Te2Se3 glass by ML-r²SCAN with HSE06's shift (remark: a learned potential made the glass; this method failed a lab check) -> predicted Tauc-plot optical bandgap 0.83 eV
Zr-Ti-Bi-O glass (cation ratio Zr:Ti:Bi = 49:37:14) by ML-r²SCAN with HSE06's shift (remark: a learned potential made the glass; this method failed a lab check) -> predicted Tauc-plot optical bandgap 4.04 eV